Machine-learning estimates, not calculations

Task: estimate the ML-HSE06 result for Br on As's site next to Ta on Ga's site in zinc-blende GaAs.
Answer: stabilization energy of the pair in Br_As(0) + Ta_Ga(0) → Br_As–Ta_Ga(0) 0.65 eV

Q: What does estimated HSE06 give for a complex of an Ag atom occupying a Sn site and substitutional N on the O sublattice in cassiterite (SnO2)?
A: The fixed-charge binding energy for Ag_Sn(0) + N_O(+4) → Ag_Sn–N_O(+4) is 4.03 eV.

Task: estimate the ML-estimated HSE06 result for Ge on the C site next to a Mn atom at an interstitial site in diamond (C).
Answer: binding energy with pair and constituents neutral 0.57 eV

Q: What does estimated HSE06 give for a S_O substitution beside F replacing an O atom in rutile GeO2 in P42/mnm?
A: The binding energy evaluated at the valence band's top is -0.78 eV.